Surrogate-model predictions

{"compound": "hexagonal Zr(101̄0)/cubic ZnS(100)", "method": "estimated r2SCAN+rVV10", "remark": "this method failed a lab check: work of separation", "work of separation [J/m²]": 2.81}
{"compound": "cubic LaMg(110)/trigonal Si₃N₄(101̄0)", "method": "estimated r2SCAN+rVV10", "remark": "this method failed a lab check: work of separation", "work of separation [J/m²]": 2.97}
{"compound": "tetragonal KN₃(112)/tetragonal Si₃Ge(210) [diamond structure (310)]", "method": "estimated r2SCAN+rVV10", "work of separation [J/m²]": 1.02}
{"compound": "cubic Ta₃Al₂C(100)/β-Mn-type Mo₃Al₂C(100)", "method": "estimated r2SCAN+rVV10", "work of separation [J/m²]": 5.51}
{"compound": "fcc Pt(111)/cubic BAs(110)", "method": "estimated r2SCAN+rVV10", "remark": "this method failed a lab check: work of separation", "work of separation [J/m²]": 2.96}
{"compound": "P4/mmm TiAl(001) on R-3m RbTmS2(10-11)", "method": "estimated r2SCAN+rVV10", "remark": "this method failed a lab check: work of separation", "work of separation [J/m²]": 1.69}
{"compound": "I4/mmm VNi3(112) on P63/mmc Pt2B(0001)", "method": "estimated r2SCAN+rVV10", "work of separation [J/m²]": 4.56}
{"compound": "hexagonal ZrB₂(0001)/cubic Rb₂S(110)", "method": "estimated r2SCAN+rVV10", "remark": "this method failed a lab check: work of separation", "work of separation [J/m²]": 1.15}
{"compound": "marcasite-type CuSe₂(101)/defect chalcopyrite ZnAl₂Te₄(100)", "method": "estimated r2SCAN+rVV10", "remark": "this method failed a lab check: work of separation", "work of separation [J/m²]": 0.23}
{"compound": "tetragonal Zr₃Te(101)/orthorhombic CoGe₂(110)", "method": "estimated r2SCAN+rVV10", "work of separation [J/m²]": 3.3}
{"compound": "Pm-3m ScRh3(100) on Pnma Bi2S3(100)", "method": "estimated r2SCAN+rVV10", "remark": "this method failed a lab check: work of separation", "work of separation [J/m²]": 2.07}
{"compound": "hexagonal Co(0001)/tetragonal TiAl₃(101)", "method": "estimated r2SCAN+rVV10", "work of separation [J/m²]": 3.64}
{"compound": "hexagonal Ti₅Si₃(0001)/rhombohedral Y₂C(0001)", "method": "estimated r2SCAN+rVV10", "work of separation [J/m²]": 2.66}
{"compound": "trigonal SiTe₂(0001)/monoclinic TaS₃(101̄)", "method": "estimated r2SCAN+rVV10", "work of separation [J/m²]": 0.22}
{"compound": "Zn(0001) on HfN(110) (rock salt structure)", "method": "estimated r2SCAN+rVV10", "remark": "this method has passed no lab check, and failed one on pairs that react", "work of separation [J/m²]": 2.35}
{"compound": "Pm-3m PrCd(110) on P63/mmc Tm(0001)", "method": "estimated r2SCAN+rVV10", "work of separation [J/m²]": 2.12}
{"compound": "tetragonal MnAl(001)/orthorhombic Si₂N₂O(100)", "method": "estimated r2SCAN+rVV10", "remark": "this method failed a lab check: work of separation", "work of separation [J/m²]": 2.71}
{"compound": "fcc Th(100)/hexagonal NiSb(0001)", "method": "estimated r2SCAN+rVV10", "work of separation [J/m²]": 3.81}
{"compound": "Fm-3m Au(111) on Pm-3m YZn(100)", "method": "estimated r2SCAN+rVV10", "work of separation [J/m²]": 3.54}
{"compound": "cubic ScAl₃(100)/orthorhombic BaPd(010)", "method": "estimated r2SCAN+rVV10", "work of separation [J/m²]": 1.16}
{"compound": "Sb(0001) on TiO2-ended BaTiO3(001) (cubic perovskite structure)", "method": "estimated r2SCAN+rVV10", "remark": "this method failed a lab check: a work of adhesion's change between two substrates", "work of separation [J/m²]": 0.39}
{"compound": "tetragonal SnO₂(100)/orthorhombic AlInN₂(100) [wurtzite (11-20)]", "method": "estimated r2SCAN+rVV10", "work of separation [J/m²]": 2.49}
{"compound": "orthorhombic PtGeSe(010)/cubic SrTiO₃(100)", "method": "estimated r2SCAN+rVV10", "work of separation [J/m²]": 0.58}
{"compound": "tetragonal TiAl(110)/tetragonal MnAl(001)", "method": "estimated r2SCAN+rVV10", "work of separation [J/m²]": 4.26}
{"compound": "P42/mnm MgF2(110) on I4/mmm Ba2ZnN2(110)", "method": "estimated r2SCAN+rVV10", "work of separation [J/m²]": 0.59}
{"compound": "orthorhombic Ti₆Ge₅(110)/cubic Si(110)", "method": "estimated r2SCAN+rVV10", "remark": "this method failed a lab check: work of separation", "work of separation [J/m²]": 3.14}
{"compound": "hexagonal Ta₄AlC₃(0001)/trigonal MgO₂H₂(0001)", "method": "estimated r2SCAN+rVV10", "remark": "this method failed a lab check: work of separation", "work of separation [J/m²]": 0.63}
{"compound": "cubic HfC(100)/cubic AlP(110)", "method": "estimated r2SCAN+rVV10", "remark": "this method failed a lab check: work of separation", "work of separation [J/m²]": 1.44}
{"compound": "Pm-3m TiTc(110) on P21/c NdPO4(010)", "method": "estimated r2SCAN+rVV10", "remark": "this method failed a lab check: work of separation", "work of separation [J/m²]": 1.36}
{"compound": "triclinic Te₃SeO₈(001)/trigonal Li₂ZrF₆(101̄1)", "method": "estimated r2SCAN+rVV10", "work of separation [J/m²]": 0.41}
{"compound": "ScN(001) covered by Ag(001)", "method": "estimated r2SCAN+rVV10", "remark": "this method failed its lab check", "work of separation [J/m²]": 1.04}
{"compound": "hexagonal Zn(0001)/trigonal Sb₂Te(0001)", "method": "estimated r2SCAN+rVV10", "work of separation [J/m²]": 0.57}